Output of a DFT surrogate:

compound & symmetry & functional & heat of formation [eV atom⁻¹] \\
\hline
O7Ta2Zr & Pnma & ML-r2SCAN & -3.26 \\
O7Pb2Pr2 & Fd-3m & ML-r²SCAN+rVV10 & -2.34 \\
CaIn2S4 & Cccm & ML-r²SCAN+rVV10 & -1.20 \\
CuO6Rb2Rh & Fm-3m & ML-r2SCAN & -0.82 \\
Ir3Mn3Rh2 & P4/mmm & ML-r2SCAN & -0.30 \\
Ti2Hg2Sb2H3 & P4mm & ML-r2SCAN & -0.24 \\
Ag7Au14Ba8Ca3Pd7 & C2/m & ML-r2SCAN & -0.61 \\
LaLiSn & P6_3mc & ML-r2SCAN & -0.77 \\
Si3Sb2Se3 & P-1 & ML-r²SCAN+rVV10 & -0.18 \\
Ga2Sn2Ti & Pmmn & ML-r2SCAN & -0.15 \\
Co6Ni5Ta & Pm-3m & ML-LDA & -0.06 \\
GaH19NO7P11 & Cc & ML-r²SCAN+rVV10 & -0.62 \\